| Compound | Symmetry | Theory | v_t [km s⁻¹] |
|---|---|---|---|
| SrPtZn2Sn | I4mm | ML-DFT-r2SCAN | 1.7 |
| MoFe2Sb2(PO4)6 | R-3 | ML-r²SCAN+U | 3.4 |
| GdCu2Sn2 | P4/nmm | ML-DFT-r2SCAN | 1.9 |
| C7H11MnN5O7 | P-1 | ML-r²SCAN+rVV10 | 2.2 |
| CdGe5Mo2O12 | P312 | ML-r²SCAN+U | 2.3 |
| La3YAl2 | Pmc21 | ML-DFT-r2SCAN | 2.0 |
| C28H24Pd2Al2 | P-1 | ML-r²SCAN+rVV10 | 1.9 |
| Li2Fe2BiTe2Pt10 | Cm | ML-r²SCAN+rVV10 | 1.7 |
| Fe4GeAm2As | P-6m2 | ML-DFT-r2SCAN | 2.0 |
| Ti4Fe9CoNi9Ge | P-6m2 | ML-DFT-r2SCAN | 3.1 |
| Y6Co2Au | Immm | ML-DFT-r2SCAN | 1.9 |
| Sb3O4I | Pmc21 | ML-DFT-r2SCAN | 1.8 |
| Ba2Zn2Al3 | C2/m | ML-DFT-r2SCAN | 2.3 |
| MgPt2Al | P63/mmc | ML-DFT-r2SCAN | 2.3 |
| Ca7Ni12MoO32 | P1 | ML-r²SCAN+U | 3.3 |
| Ag2CdGeS2Se2 | C2 | ML-r²SCAN+rVV10 | 1.6 |
| CdAl2F8 | Ibam | ML-r²SCAN+rVV10 | 3.2 |
| C24H26Cl2Rh4O12 | P2/c | ML-r²SCAN+rVV10 | 1.7 |
| Sc4Co3Cr | P4/mmm | ML-DFT-r2SCAN | 3.4 |
| Ga2Fe2WO9 | Pm | ML-r²SCAN+U | 3.3 |
| Cu5Ni5O12 | P2/c | ML-r²SCAN+U | 3.1 |
| Th3MoN | Pm-3m | ML-DFT-r2SCAN | 2.1 |
| Sr2Pd3Ga2 | C2/m | ML-DFT-r2SCAN | 1.9 |
| Zr2Ru4Ir2Ga | P-1 | ML-DFT-r2SCAN | 2.8 |